# Machine-learning estimates for possibly hypothetical materials (not first-principles results)

| crystal | theory | remark | estimated E$_g$ (Tauc) [eV] |
|---|---|---|---|
| amorphous arsenic-tellurium-selenium (59 at.% As, 18 at.% Te and 23 at.% Se) | ML-r2SCAN with HSE06's shift | a learned potential made the glass; this method failed a lab check | 0.9 |
| amorphous Hf$_{29.7}$Na$_{8.4}$O$_{58.9}$N$_{3.1}$ | ML-r2SCAN with HSE06's shift | a learned potential made the glass; this method failed a lab check | 4.8 |
| amorphous Si$_{23.3}$B$_{10.1}$Ta$_{1.4}$O$_{65.2}$ | ML-r2SCAN with HSE06's shift | a learned potential made the glass; this method failed a lab check | 6.6 |
| amorphous Co66La34 oxide | ML-r2SCAN with HSE06's shift | a learned potential made the glass; this method failed a lab check | 3.9 |
| amorphous indium-germanium-selenium (12 at.% In, 24 at.% Ge and 64 at.% Se) | ML-r2SCAN with HSE06's shift | a learned potential made the glass; this method failed a lab check | 1.5 |
| amorphous P13Se76Te11 | ML-r2SCAN with HSE06's shift | a learned potential made the glass; this method failed a lab check | 1.2 |
| amorphous Si$_{27.5}$Al$_{12.9}$O$_{29.8}$N$_{29.8}$ | ML-r2SCAN with HSE06's shift | a learned potential made the glass; this method failed a lab check | 5.2 |
| amorphous Si$_{33}$Al$_{4.5}$O$_{41.9}$N$_{20.6}$ | ML-r2SCAN with HSE06's shift | a learned potential made the glass; this method failed a lab check | 5.5 |
| amorphous strontia | ML-r2SCAN with HSE06's shift | a learned potential made the glass; this method failed a lab check | 3.6 |
| amorphous Ti$_{24.8}$Ca$_{6.9}$Al$_{4.7}$O$_{63.6}$ | ML-r2SCAN with HSE06's shift | a learned potential made the glass; this method failed a lab check | 4.2 |
| amorphous Al87Hf13 oxide | ML-r2SCAN with HSE06's shift | a learned potential made the glass; this method failed a lab check | 5.9 |
| amorphous As17Sb14Se69 | ML-r2SCAN with HSE06's shift | a learned potential made the glass; this method failed a lab check | 1.4 |
| amorphous Ge$_{19.7}$Ti$_{9.5}$Si$_{2.7}$Ba$_2$O$_{66}$ | ML-r2SCAN with HSE06's shift | a learned potential made the glass; this method failed a lab check | 4.7 |
| amorphous Cu77P23 oxynitride with 17% N | ML-r2SCAN with HSE06's shift | a learned potential made the glass; this method failed a lab check | 3.3 |
| amorphous Ta$_{22.6}$La$_{4.6}$Sc$_{3.7}$O$_{69}$ | ML-r2SCAN with HSE06's shift | a learned potential made the glass; this method failed a lab check | 4.8 |
| amorphous Al$_{16}$Ba$_{15.2}$Ge$_{9.9}$O$_{58.9}$ | ML-r2SCAN with HSE06's shift | a learned potential made the glass; this method failed a lab check | 5.0 |